Estimates, from a fitted model

# ML-estimated bandgap [eV]; ML-estimated bulk modulus B [GPa]
Ba₂Ge₂O₇: 4.73 64
Mn₂Ga₂S₄Te: 2.12 46.0
CsAsO2: 4.01 20.1
LiAlZn₃S₅: 3.99 65
SrHg₀.₉₄Zn₀.₀₆SnS₄ (Ama2): 2.69 37.6
PrHSe: 1.87 80
YBrO: 5.78 42.9
KNaS₀.₉O₀.₁: 3.03 27.0
CdHg₃(SeCl₂)₂: 2.35 26.1
Ca₂Cr₄Pb₂O₁₀: 1.78 137
CrRuBr₆: 0.97 15.0
ZnO₆Cl₂: 6.94 20.9
CsPb₂I₀.₇Cl₄.₃: 3.83 16.1
MnCuC₃N₃: 3.05 31.0
BeAs: 0.96 87
Sb₂SrGe₁₆: 0.52 61